Surrogate-model predictions

Q: What does estimated HSE06 give for Bi on Si's site next to Si on C's site in 4H-SiC (space group P63mc)?
A: The binding energy E_b for E_F at the CBM (> 0 is attractive) is 0.28 eV.

Task: estimate the ML-HSE06 result for the P_{Ge}–N_{Ge} complex in Ge-I.
Answer: binding energy E_b for E_F at midgap (> 0 is attractive) 1.1 eV

Task: estimate the ML-estimated HSE06 result for B on Y's site next to Zr on Y's site in cubic Y2O3 (space group Ia-3).
Answer: binding energy E_b for (B_{Y}-Zr_{Y})• from B_{Y}× + Zr_{Y}• (> 0 is attractive) 0.39 eV

Q: What does surrogate HSE06 give for the In_{Si}–Ag_{Si} complex in diamond cubic Si?
A: The binding energy E_b for (Ag_{Si}-In_{Si})• from Ag_{Si}• + In_{Si}× (> 0 is attractive) is 1.41 eV.

Task: estimate the ML-HSE06 result for the Ti_{Hf}–Be_{Hf} complex in hafnon (HfSiO4).
Answer: binding energy E_b for (Be_{Hf}-Ti_{Hf})′′′′ from Be_{Hf}′′ + Ti_{Hf}′′ (> 0 is attractive) -1.04 eV

Task: estimate the estimated HSE06 result for Cd on Sr's site next to W on Ti's site in tetragonal SrTiO3 (space group I4/mcm).
Answer: binding energy E_b for neutral pair from neutral constituents (> 0 is attractive) -0.01 eV

Task: estimate the estimated HSE06 result for the Si_{Sn}–Mn_{Sn} complex in rutile SnO2.
Answer: binding energy E_b for E_F at the VBM (> 0 is attractive) -0.08 eV

Q: What does estimated HSE06 give for Ca on Hf's site next to I on O's site in monoclinic HfO2 (space group P21/c)?
A: The binding energy E_b for neutral pair from neutral constituents (> 0 is attractive) is 5.4 eV.

Q: What does estimated HSE06 give for the Sn_{In}–Sb_{Ga} complex in CuAu-I ordered InGaAs2 (alloy with ordered site occupancy)?
A: The binding energy E_b for (Sb_{Ga}-Sn_{In})••• from Sb_{Ga}•• + Sn_{In}• (> 0 is attractive) is -0.58 eV.

Task: estimate the estimated HSE06 result for interstitial N next to interstitial Na in alpha-quartz GeO2 (space group P3121).
Answer: binding energy E_b for neutral pair from neutral constituents (> 0 is attractive) 3.57 eV

Task: estimate the ML-predicted HSE06 result for La on Cu's site next to Na on Cu's site in Cu2O (space group Pn-3m).
Answer: binding energy E_b for neutral pair from neutral constituents (> 0 is attractive) 0.18 eV

Q: What does surrogate HSE06 give for K on Al's site next to interstitial Co in wurtzite AlN (space group P63mc)?
A: The binding energy E_b for neutral pair from neutral constituents (> 0 is attractive) is 5.55 eV.

Task: estimate the ML-HSE06 result for Nb on Ti's site next to W on Ti's site in rutile TiO2 (space group P42/mnm).
Answer: binding energy E_b for Fermi level at the host's own trapped hole's level (> 0 is attractive) 0.02 eV

Task: estimate the ML-estimated HSE06 result for the Cl_{i}–Hf_{In} complex in zinc-blende InP.
Answer: binding energy E_b for (Hf_{In}-Cl_{i})× from Hf_{In}• + Cl_{i}′ (> 0 is attractive) 0.61 eV

Task: estimate the surrogate HSE06 result for the Na_{i}–C_{As} complex in zinc-blende GaAs.
Answer: binding energy E_b for (C_{As}-Na_{i})× from C_{As}′ + Na_{i}• (> 0 is attractive) 0.25 eV

Task: estimate the surrogate HSE06 result for the Sc_{Ga}–Re_{Ga} complex in wurtzite GaN (space group P6_3mc, no. 186).
Answer: binding energy E_b for neutral pair from neutral constituents (> 0 is attractive) 0.23 eV

Task: estimate the ML-HSE06 result for the K_{La}–In_{Al} complex in rhombohedral perovskite LaAlO3.
Answer: binding energy E_b for (In_{Al}-K_{La})× from In_{Al}× + K_{La}× (> 0 is attractive) 0.12 eV

Q: What does estimated HSE06 give for the O_{i}–Te_{C} complex in diamond (C)?
A: The binding energy E_b for neutral pair from neutral constituents (> 0 is attractive) is 3.58 eV.

Task: estimate the ML-predicted HSE06 result for the H_{i}–Y_{Mo} complex in molybdenite (MoS2) (space group P6_3/mmc, no. 194).
Answer: binding energy E_b for (Y_{Mo}-H_{i})× from Y_{Mo}′ + H_{i}• (> 0 is attractive) 0.86 eV

Q: What does estimated HSE06 give for Ca on Ga's site next to a vacancy of O in beta-Ga2O3 (space group C2/m)?
A: The binding energy E_b for neutral pair from neutral constituents (> 0 is attractive) is 2.38 eV.

Task: estimate the ML-estimated HSE06 result for Li on Al's site next to a vacancy of Al in α-Al2O3 (space group R-3c).
Answer: binding energy E_b for (Li_{Al}-v_{Al})• from Li_{Al}× + v_{Al}• (> 0 is attractive) 1.42 eV

Q: What does surrogate HSE06 give for Be on Zr's site next to Li on Zr's site in monoclinic ZrO2 (space group P21/c)?
A: The binding energy E_b for (Be_{Zr}-Li_{Zr})′′ from Be_{Zr}′ + Li_{Zr}′ (> 0 is attractive) is 1.26 eV.

Task: estimate the surrogate HSE06 result for the Zr_{Hf}–P_{O} complex in HfZrO4 (space group Pc, no. 7) (alloy with ordered site occupancy).
Answer: binding energy E_b for (P_{O}-Zr_{Hf})••••••• from P_{O}••••••• + Zr_{Hf}× (> 0 is attractive) 0.32 eV

Q: What does estimated HSE06 give for the Zr_{B}–As_{N} complex in BN (space group F-43m, no. 216)?
A: The binding energy E_b for (As_{N}-Zr_{B})× from As_{N}× + Zr_{B}× (> 0 is attractive) is 0.17 eV.

Task: estimate the ML-predicted HSE06 result for the Mn_{i}–v_{O} complex in MgO (space group Fm-3m, no. 225).
Answer: binding energy E_b for (v_{O}-Mn_{i})× from v_{O}× + Mn_{i}× (> 0 is attractive) 1.05 eV

Q: What does surrogate HSE06 give for Br on O's site next to Y on Si's site in alpha-quartz SiO2 (space group P3221)?
A: The binding energy E_b for E_F at midgap (> 0 is attractive) is 2.18 eV.

Task: estimate the surrogate HSE06 result for C on Be's site next to a vacancy of Be in wurtzite BeO (space group P63mc).
Answer: binding energy E_b for (C_{Be}-v_{Be})•• from C_{Be}•• + v_{Be}× (> 0 is attractive) 0.68 eV

Task: estimate the ML-predicted HSE06 result for the Sb_{Ga}–Mg_{Ga} complex in InGaZnO4 (space group P2/m, no. 10) (alloy with ordered site occupancy).
Answer: binding energy E_b for (Mg_{Ga}-Sb_{Ga})• from Mg_{Ga}′ + Sb_{Ga}•• (> 0 is attractive) 0.82 eV

Q: What does surrogate HSE06 give for the Mn_{Si}–Hf_{Si} complex in beta-Si3N4?
A: The binding energy E_b for (Hf_{Si}-Mn_{Si})′ from Hf_{Si}× + Mn_{Si}′ (> 0 is attractive) is 0.35 eV.

Q: What does ML-estimated HSE06 give for the Si_{Zn}–C_{O} complex in wurtzite ZnO?
A: The binding energy E_b for neutral pair from neutral constituents (> 0 is attractive) is 2.23 eV.

Task: estimate the ML-HSE06 result for the v_{Ca}–Zr_{Ca} complex in cubic CaF2.
Answer: binding energy E_b for (Zr_{Ca}-v_{Ca})′′ from Zr_{Ca}× + v_{Ca}′′ (> 0 is attractive) 0.23 eV

Task: estimate the estimated HSE06 result for the Bi_{Ge}–Be_{Si} complex in zinc-blende SiGe (alloy with ordered site occupancy).
Answer: binding energy E_b for E_F at midgap (> 0 is attractive) 0.99 eV